Approximate values: calculated results with some random noise added.

The short answer is that the approximate hybrid DFT (HSE06) binding energy for neutral pair from neutral constituents (> 0 is attractive) for the (S_{P} + H_{i}) complex in zinc-blende GaP (F-43m) is about 2.18 eV.
As for the (F_{O} + V_{Hf}) complex in HfZrO4 (Pc, ordered alloy) (remark: the host may rearrange around F_O–v_Hf(0); F_O–v_Hf can rearrange into a lower defect), the metastable E(0/1−) - E_VBM with approximate hybrid DFT (HSE06) comes out at about 1.46 eV.
Next is Au interstitial migration in zircon-type HfSiO4 (charge state +1), where approximate DFT (r2SCAN) puts the migration barrier E_m in the [0 0 1] direction at about 0.0 eV.
For a system consisting of Mo interstitial migration in orthorhombic Si2N2O (charge state +2, unpaired electrons: 4), the approximate DFT (r2SCAN) migration barrier E_m in the [0 0 1] direction is 0.06 eV.
The approximate DFT (r2SCAN) migration barrier for 3D diffusion for Ga migration by the vacancy mechanism in Ag (Fm-3m, fcc, on Ag's site, paired with a vacancy of Ag) is 0.73 eV.
This section concerns crystalline PdTi in contact with HfO2, with 2 interfacial O atoms per nm² (remark: a learned potential made the glass), whose work of separation W_sep without relaxation in approximate DFT (r2SCAN) is 3.56 J/m².
If you need the segregation energy at the most favorable site for aluminum containing dissolved yttrium at 600 kelvin, approximate DFT (r2SCAN) gives -1.3 eV.
With the approximate DFT (r2SCAN) functional, the E_rel (Ga site, GaAs interior, main interface site = 0) for Sn in place of Al or Ga at the interface of Al0.5Ga0.5As on GaAs(001) (1.56×10¹⁴ per cm²) works out to about 0.10 eV.
[approximate DFT (r2SCAN)] The work of separation W_sep without relaxation for crystalline Hf3AlN4 on amorphous ZrO2 with 7 O/nm² between them (remark: a learned potential made the glass) is about 5.6 J/m².
The value we adopt for the approximate r2SCAN+rVV10 with HSE06 band edges conduction-band offset (CdSe minus Pb2OClF) of hexagonal CdSe(11-20) on Pb2OClF(001) is about 0.00 eV.
According to approximate DFT (r2SCAN), the upper-bound estimate of the three-dimensional migration energy barrier for migration of the N_{O}–V_{O} pair in anatase TiO2 (charge state +1) (remark: The lowest form's or the saddle's largest moves, in the smaller cell and then in HSE06, add up to over 0.8 Å, so HSE06's value is less sure) equals 2.27 eV.
